Within ML-r2SCAN+rVV10, RePCl4 (I4) is found to have an average electron effective mass of 2.69 m_0.
Within ML-r2SCAN+U, PuNpSc6Se8Cl8 (P3) is found to have an average electron effective mass of 17.0 m_0.
LiHoW2O8 (P-1) was studied in ML-r²SCAN, where its average electron effective mass equals 5.9 m_0.
Within ML-r2SCAN+rVV10, C20H14F4I2N2O4 (P-1) is found to have an average electron effective mass of 6.4 m_0.
Mn2Si(P2O7)2 (C2/c) was studied in ML-r2SCAN+U, where its average electron effective mass equals 0.55 m_0.
Within ML-r2SCAN+U+rVV10, InMoO5 (Cm) is found to have an average electron effective mass of 7.3 m_0.
LaGdMnBeO6 (P-1) was studied in ML-r2SCAN+U, where its average electron effective mass equals 2.33 m_0.
Within ML-r²SCAN, Sn2RhF8 (P-1) is found to have an average electron effective mass of 4.4 m_0.